YIr on AlN(0001)
functional: ML-r2SCAN
interface energy: 1.56 J/m²

CuAl2 on AlN(000-1)
functional: ML-r2SCAN
interface energy: 1.53 J/m²

VPd3 on GaAs(001)
functional: ML-r2SCAN
interface energy: 0.32 J/m²

PtSn on GaP(001)
functional: ML-r2SCAN
interface energy: 0.93 J/m²

Ir2Si on GaP(110)
functional: ML-r2SCAN
interface energy: 0.72 J/m²

Cr3Ge on AlAs(001)
functional: ML-r2SCAN
interface energy: 1.88 J/m²

ScRh on GaN(0001)
functional: ML-r2SCAN
interface energy: 1.24 J/m²

ScIr on α-Ga2O3(0001)
functional: ML-r2SCAN
interface energy: -1.15 J/m²

V3Ge on Si(111)
functional: ML-r2SCAN
interface energy: 0.45 J/m²

ZrSi2 on CdS(10-10)
functional: ML-r2SCAN
interface energy: -0.50 J/m²

NbGa3 on InP(110)
functional: ML-r2SCAN
interface energy: 1.08 J/m²

Ti3Ga on Si(111), with interfacial Sc
functional: ML-r2SCAN
interface energy: -0.22 J/m²